crystal, symmetry, theory, remark, top optical phonon [cm⁻¹]
ZnInAsS, R3m, ML-r2SCAN+rVV10, without LO-TO splitting, 288
KBaScWO₆, P3m1, ML-r2SCAN, without LO-TO splitting, 872
Y₂CdTiO₆, P2₁/c, ML-r2SCAN, without LO-TO splitting, 684
RbMgTiOF5, Imma, ML-PBE0, without LO-TO splitting, 861